ML-HSE06+D3 gives Y2ZrGeTe6 in P2/c a predicted band gap of 0.85 eV.